Machine-learning estimates, not calculations

Ca2Si(100) [Pnma]/C(111) [Fd-3m] interface; ML-estimated r2SCAN+rVV10; work of separation: 1.75 J/m²
P63/mmc BaAgP(0001) on Fm-3m SnTe(111); ML-estimated r2SCAN+rVV10; work of separation: 1.37 J/m²